Surrogate-model predictions

With surrogate hybrid DFT (HSE06), we obtain for interstitial K next to interstitial Ni in monoclinic HfO2 in P21/c a binding energy E<sub>b</sub> ((K<sub>i</sub>–Ni<sub>i</sub>)<sup>0</sup> formed from K<sub>i</sub><sup>+1</sup> + Ni<sub>i</sub><sup>-1</sup>, positive = bound) of 0.48 eV. With ML-predicted hybrid DFT (HSE06), we obtain for a Sc–Cl defect pair (Sc<sub>Si</sub>–Cl<sub>C</sub>) in 4H-silicon carbide in P6<sub>3</sub>mc, #186 a binding energy E<sub>b</sub> ((Cl<sub>C</sub>–Sc<sub>Si</sub>)<sup>+1</sup> formed from Cl<sub>C</sub><sup>+2</sup> + Sc<sub>Si</sub><sup>-1</sup>, positive = bound) of 1.81 eV. With ML-predicted hybrid DFT (HSE06), we obtain for interstitial N (N<sub>i</sub>) diffusion in θ-aluminum oxide (q=+3) a migration barrier of 1.35 eV. With estimated hybrid DFT (HSE06), we obtain for Zr on Si's site next to interstitial H in diamond cubic Si in Fd-3m a binding energy E<sub>b</sub> ((Zr<sub>Si</sub>–H<sub>i</sub>)<sup>+1</sup> formed from Zr<sub>Si</sub><sup>0</sup> + H<sub>i</sub><sup>+1</sup>, positive = bound) of 0.43 eV.